crystal & symmetry & system & theory & surface energy [J/m^2] \\
\hline
tetragonal KTe3Al4 (1 1 5) & P4/mmm, No. 123 & - & ML-r2SCAN & 0.26 \\
hexagonal PaMg3 (21-30) & P6_3/mmc, No. 194 & - & ML-r2SCAN & 1.03 \\
monoclinic Ti3C2 (0 0 1) & C2/m, No. 12 & - & ML-r2SCAN & 2.42 \\
monoclinic Ba6SrCa5 (1 0 -1) & C2/m, No. 12 & - & ML-r2SCAN & 0.34 \\
trigonal Co3B3C (2-1-12) & P31m, No. 157 & - & ML-PBEsol & 2.15 \\
CuAgZn2 & P4/mmm & (101) surface & ML-r2SCAN & 1.23 \\
monoclinic Ba2PbTiO6 (1 3 -1) & Pm, No. 6 & - & ML-r2SCAN & 0.98 \\
tetragonal LaRh6 (1 1 1) & P4/mmm, No. 123 & - & ML-r2SCAN & 1.79 \\
rhombohedral ordered Cd0.625Zn0.375Se2 (01-12) & R-3, No. 148 & - & ML-r2SCAN & 0.32 \\
triclinic Sc2Zr2O7 (-1 1 1) & P-1, No. 2 & - & ML-r2SCAN & 1.05 \\
triclinic Y17Au6LaO36 (2 1 0) & P1, No. 1 & - & ML-r2SCAN & 1.14 \\
Li2BiSbS4 & P1 & (01-2) surface & ML-r2SCAN+D4 & 0.36 \\
tetragonal La2Ir3PtGe4 (0 0 1) & P-4m2, No. 115 & - & ML-r2SCAN & 1.37 \\
triclinic Al6In3Sb5Te3Se3 (0 0 1) & P-1, No. 2 & - & ML-r2SCAN+rVV10 & 0.34 \\
orthorhombic Sc2ZrFe (1 0 0) & Cmcm, No. 63 & - & ML-r2SCAN & 1.32 \\
CuIn2GeAs4 & I-4 & (121) surface & ML-r2SCAN+rVV10 & 0.76 \\
tetragonal VCuAl2 (0 0 1) & P4/mmm, No. 123 & - & ML-r2SCAN & 2.12 \\
Tc6Ru2H & Fm-3m & (311) surface & ML-r2SCAN & 2.82 \\
rhombohedral Ti3GeC (11-20) & R3m, No. 160 & - & ML-r2SCAN & 2.19 \\
monoclinic Al2Ge2O7 (0 0 1) & C2/m, No. 12 & - & ML-r2SCAN+rVV10 & 1.27 \\
orthorhombic BaSm2PdO5 (2 1 0) & Pnma, No. 62 & - & ML-r2SCAN+rVV10 & 1.46 \\
monoclinic Cs2CaCe2S6 (2 0 -3) & C2/m, No. 12 & - & ML-r2SCAN+rVV10 & 0.43 \\
rhombohedral Th2Mn3In (0001) & R-3m, No. 166 & - & ML-r2SCAN & 1.32 \\
tetragonal La8Zn2Pd3Pt3 (1 1 2) & I-4m2, No. 119 & - & ML-r2SCAN & 0.89 \\